Ba3In2Si4O14 [C2/c] by ML-HSE06 → estimated band-gap energy 5.4 eV